Neither calculated nor measured, every value below is a machine-learned model's estimate of what the named method would find. Some random noise has been added.

Modelling an overlayer of Ag(001) on β-gallia-structured Ga2O3(100) with an amount of S equivalent to 0.56 ML at the buried interface (remark: this method failed a lab check: a work of adhesion's change between two substrates) with ML-estimated r2SCAN+rVV10, one finds that the work of separation (relaxed, with the impurity staying on whichever surface gives the lower energy) is 0.6 J/m2.
Estimated interfacial work of separation (both surfaces relaxed, impurity retained by the one that binds it more strongly) for Sb(0001) on TaN-terminated Ta2N(-12-11) with 5.9 atoms of O per square nanometre trapped beneath the film (remark: not checked against measurements) (ML-estimated r2SCAN): 0.5 J/m2.
The ML-estimated HSE06 prediction for the Eb (neutral pair from neutral constituents, positive = bound) of Pt_Ge-Co_Ge in α-Ge is about 0.1 eV.
This section concerns germanium-site vanadium complexed with germanium-site yttrium in rutile germania (P4$_2$/mnm), whose binding energy (positive if they attract) (between neutral defects) in ML-estimated HSE06 is 3.85 eV.
In the ML-estimated HSE06 description of a substitutional molybdenum atom adjacent to boron in an interstitial position (Mo_Si–B_i) in Si-I, the pairing energy (positive = bound) for neutral defects is 2.5 eV.
For a substitutional Sb impurity at the Ge site neighboring Mn in an interstitial position in zincblende Si0.5Ge0.5 (F-43m, chemically ordered alloy), we find the ML-estimated HSE06 binding energy (neutral defects, positive means attraction) to be 0.45 eV.
In this work, the dopant segregation energy (positive if the dopant prefers the semiconductor interior to every interface site) for an interface between AuSn and Si(100) containing an interstitial Sc atom (remark: an idealized interface) at the ML-estimated r2SCAN level is -2.6 eV.
System: the Cu_Sn–Te_O complex in tetragonal SnO; functional: ML-estimated HSE06; binding energy (positive if they attract) (between neutral defects): 1.4 eV.
[ML-estimated r2SCAN+rVV10] The relaxed work of separation (impurity left on the energetically preferred surface) for the RuAl(110)/Re-terminated ReB2(0001) interface with S at 0.31 monolayer coverage (remark: this method has passed no lab check, and failed one on pairs that react) is 1.86 J/m2.
Property: binding energy (positive if they attract) (between neutral defects); system: C(O)-Sb(O) in rutile germanium dioxide; ML-estimated HSE06 value: 2.39 eV.
When the Re_C-Nb_i complex in carbon (Fd-3m) is treated with ML-estimated HSE06, the binding energy Eb (isolated defects minus complex) for neutral defects is 4.8 eV.
The ML-estimated HSE06 data give the incremental binding energy (separate cluster and interstitial minus the combined complex, all neutral) for the O_i defect held at the vacancy-dopant cluster SV in diamond-cubic Ge as 1.8 eV.
In the case of the interface between Ag(111) and Ca-terminated CaTiO3(010) containing a sheet density of 4.3e14 Si atoms per cm² (remark: not checked against measurements), the film-substrate work of separation (including relaxation, with the impurity remaining on the surface where it is more stable) from ML-estimated r2SCAN is 1.14 J/m2.
The ML-estimated r2SCAN result for the relaxed separation work of the Al3Sc(111)/Ta2C(01-11) boundary decorated with 2.9e14 atoms/cm² of O (remark: not checked against measurements) is about 1.9 J/m2.
For Au(001) bonded to Al-terminated Nb2AlC(0001) with 1/2 ML of N in between (remark: not checked against measurements), the ML-estimated r2SCAN work of separation is about 1.9 J/m2.
According to ML-estimated r2SCAN, the interface segregation energy (referenced to the dopant inside the semiconductor, negative if the best interface site attracts it) for the Rh2Sn/Si(111) heterointerface hosting substitutional Be on the Si site (remark: an idealized interface) equals about -1.6 eV.
The relaxed interfacial work of separation obtained with ML-estimated r2SCAN for Ta(110)/YAlO3(100) with 2.6e14 Cl atoms per square centimetre between film and substrate (remark: not checked against measurements) is 0.57 J/m2.
Our ML-estimated r2SCAN estimate of the interface segregation energy (referenced to the dopant inside the semiconductor, negative if the best interface site attracts it) for CuTe on Si(100) with an extra S atom between lattice sites at the interface (remark: an idealized interface) is -1.4 eV.
